Estimates, from a fitted model

Columns: ML-estimated highest zone-centre phonon frequency [THz]; ML-estimated linear thermal expansion coefficient [10⁻⁶/K]; ML-estimated temperature of fusion [kelvins]; ML-estimated enthalpy of formation from the elements [eV/atom]; ML-estimated volume per atom [Å³/atom]
Sr₁.₇Ba₀.₃YNbO₆ [Fm3̄m] | 24.7 8.1 2600 -3.4 14.32
B₄.₂₂₂C₀.₉₄Ga₀.₀₆ | 47.2 4.1 2600 -0.11 7.70
GaBiSeCl₄ | 11.1 19.6 600 -1.1 28.9
Cu2Zn0.54Co0.46SnS4 | 10.8 9.7 1100 -0.54 19.77
K2InH2OF5 | 51.6 26.0 800 -2.4 14.03
CoGaSO₆ | 37.0 8.8 1200 -1.7 11.40
AgAuSe₅ [Ibam] | 7.22 15.4 710 -0.02 23.8
Sm₂CdS₄ | 9.46 7.4 1700 -1.9 25.5
BaY₂O₇ | 26.5 14.2 1700 -2.7 13.85
MnRu₂O₄ | 19.3 6.6 1600 -1.4 11.23
Cs₂LiNdCl₆ | 8.12 36.4 1000 -2.5 29.7
Na₃PO₄ | 32.7 22.1 1400 -2.5 12.43
CsS₂F | 17.4 33.2 520 -1.3 28.2
LiCdCO3F | 46.9 15.6 1200 -2.0 11.69
HoAlNi | 9.20 12.8 1500 -0.60 18.00
Na0.47Li0.53VO3 | 29.9 19.6 880 -2.4 12.86
Ca₂S₃ | 12.3 14.3 1400 -1.9 22.8
CrSnRuO6 [P42nm] | 23.6 5.8 1700 -1.7 10.71
FeSbCl₅ | 10.3 23.9 550 -1.0 26.3
TaVWO7 | 29.4 2.1 1900 -2.6 12.68
Ca₂ScSbS₆ | 11.3 14.0 1300 -1.6 22.8
Ta₇GaO₁₉ | 29.2 3.3 1800 -3.0 12.40
AlCaSb [P6/mmm] | 9.56 16.5 1400 -0.62 26.8
HfMnP3 | 13.1 9.7 1600 -0.80 15.28